Estimates, from a fitted model

# ML-estimated highest Raman-active frequency [cm⁻¹]; ML-estimated bulk modulus [GPa]; ML-estimated atomic volume Ω [Å³]; ML-estimated Debye temperature [kelvin]
LaSn₂F₁₁ is 653, 42.9, 14.9, 297
LiCuSi₂ is 479, 80, 15.2, 472
Ta₀.₉₆Re₀.₀₄ is 194, 208, 17.9, 266
CoOF is 690, 83, 10.5, 428
Ba₄Mn₃O₁₀ is 688, 112, 14.2, 382
K₂Ir₂Pd is 296, 53, 25, 173
LiBr₀.₉Cl₀.₁ is 202, 27.3, 21, 267
Ca₃Eu₂P₅ZnAg₃ is 308, 59, 22, 273